# Output of a DFT surrogate for possibly hypothetical materials

a-SiO₂/(Yb,Dy)O_x/a-HfO₂ (Yb:Dy = 75:25 in the interlayer) | ML-r2SCAN (remark: a learned potential made the glass; this method failed a lab check; the HfO2 is largely crystalline) | V_t shift -0.300 V
amorphous SiO₂–HfO₂ dielectric stack whose uranium oxide interlayer contains 3.6×10¹⁴ cations per square centimetre | ML-r2SCAN (remark: a learned potential made the glass; this method failed a lab check; the HfO2 is largely crystalline) | V_t shift -0.257 V
a-SiO₂/a-HfO₂ (Be oxide layer) | ML-r2SCAN (remark: a learned potential made the glass; this method failed a lab check; the HfO2 is largely crystalline) | V_t shift 0.054 V
a-SiO₂/(Ce,Mo)O_x/a-HfO₂ (Ce:Mo = 75:25 in the interlayer) | ML-r2SCAN (remark: a learned potential made the glass; this method failed a lab check; the HfO2 is largely crystalline) | V_t shift -0.474 V
a-SiO₂/(Ag,Ge)O_x/a-HfO₂ (Ag:Ge = 50:50 in the interlayer) | ML-r2SCAN (remark: a learned potential made the glass; this method failed a lab check; the HfO2 is largely crystalline) | V_t shift -0.710 V
a-SiO₂/(Pa,Tc)O_x/a-HfO₂ (Pa:Tc = 75:25 in the interlayer) | ML-r2SCAN (remark: a learned potential made the glass; this method failed a lab check; the HfO2 is largely crystalline) | V_t shift -0.331 V
a-SiO₂/(Y,Nb)O_x/a-HfO₂ (Y:Nb = 75:25 in the interlayer) | ML-r2SCAN (remark: a learned potential made the glass; this method failed a lab check; the HfO2 is largely crystalline) | V_t shift -0.284 V
a-SiO₂/a-HfO₂ interface with Nb–Ho oxide interlayer (cation ratio 50:50, total cation dose 10.9×10¹⁴ cm⁻²) | ML-r2SCAN (remark: a learned potential made the glass; this method failed a lab check; the HfO2 is largely crystalline) | V_t shift -0.143 V
a-SiO₂/(V,Ag)O_x/a-HfO₂ (V:Ag = 75:25 in the interlayer) | ML-r2SCAN (remark: a learned potential made the glass; this method failed a lab check; the HfO2 is largely crystalline) | V_t shift -0.425 V
a-SiO₂/(Be,V)O_x/a-HfO₂ (Be:V = 75:25 in the interlayer) | ML-r2SCAN (remark: a learned potential made the glass; this method failed a lab check; the HfO2 is largely crystalline) | V_t shift 0.089 V
a-SiO₂/(Al,Rb)O_x/a-HfO₂ (Al:Rb = 50:50 in the interlayer) | ML-r2SCAN (remark: a learned potential made the glass; this method failed a lab check; the HfO2 is largely crystalline) | V_t shift -1.023 V
a-SiO₂/(La,Nd)O_x/a-HfO₂ (La:Nd = 50:50 in the interlayer) | ML-r2SCAN (remark: a learned potential made the glass; this method failed a lab check; the HfO2 is largely crystalline) | V_t shift -0.621 V